A fitted model's guesses for materials that may not exist (not simulated directly).

ML-r2SCAN+rVV10 predicts that La$_{4}$SiTe$_{3}$ in I4/mmm has a predicted band gap of 0.00 eV.